Q: What does ML-DFT (r2SCAN) give for Sb2TeSe3 (space group P1) (at 300 K)?
A: The lattice thermal conductivity without isotope scattering is 0.74 W/(m K).

Q: What does ML-r2SCAN+rVV10 give for TiS2 (space group Pnma)?
A: The isotropic average of the lattice thermal conductivity tensor at 300 K without isotopic disorder (phonon Boltzmann equation, r2SCAN meta-GGA) is 5.5 W/(m K).

Task: estimate the ML-DFT (r2SCAN) result for Mg2Te(CN2) (space group R-3m) (temp. 300 K).
Answer: lattice thermal conductivity without isotope scattering 8.0 W/(m K)

Q: What does ML-r2SCAN+rVV10 give for Cd2Zn2SeS3 (space group C2)?
A: The isotropic average of the lattice thermal conductivity tensor at 300 K without isotopic disorder (phonon Boltzmann equation, r2SCAN meta-GGA) is 7.8 W/(m K).

Q: What does ML-DFT (r2SCAN) give for La2Hf2O7 (space group C2/c)?
A: The isotropic average of the lattice thermal conductivity tensor at 300 K without isotopic disorder (phonon Boltzmann equation, r2SCAN meta-GGA) is 3.15 W/(m K).

Task: estimate the ML-DFT (r2SCAN) result for CuScW2O8 (space group C2/c) (at 300 K).
Answer: lattice thermal conductivity without isotope scattering 3.12 W/(m K)

Q: What does ML-DFT (r2SCAN) give for Rb2In2BSb6P3 (space group P2_1/m)?
A: The isotropic average of the lattice thermal conductivity tensor at 300 K without isotopic disorder (phonon Boltzmann equation, r2SCAN meta-GGA) is 1.06 W/(m K).

Task: estimate the ML-r2SCAN+rVV10 result for Rb3Rh2IrSe6 (space group C2/m) (temperature: 300).
Answer: isotropic average of the lattice thermal conductivity tensor at 300 K without isotopic disorder (phonon Boltzmann equation, r2SCAN meta-GGA) 3.8 W/(m K)

Q: What does ML-r2SCAN+rVV10 give for Nd2GeBr2 (space group P-3m1)?
A: The isotropic average of the lattice thermal conductivity tensor at 300 K without isotopic disorder (phonon Boltzmann equation, r2SCAN meta-GGA) is 4.8 W/(m K).

Q: What does ML-r2SCAN+rVV10 give for BaIn2P2 (space group P2_1/m) (temp. 300 K)?
A: The lattice thermal conductivity without isotope scattering is 3.09 W/(m K).

Task: estimate the ML-DFT (r2SCAN) result for SrMgTi2Ge2O10 (space group P2_1).
Answer: isotropic average of the lattice thermal conductivity tensor at 300 K without isotopic disorder (phonon Boltzmann equation, r2SCAN meta-GGA) 3.7 W/(m K)

Task: estimate the ML-DFT (r2SCAN) result for ThB2Se5 (space group C2/c).
Answer: isotropic average of the lattice thermal conductivity tensor at 300 K without isotopic disorder (phonon Boltzmann equation, r2SCAN meta-GGA) 0.91 W/(m K)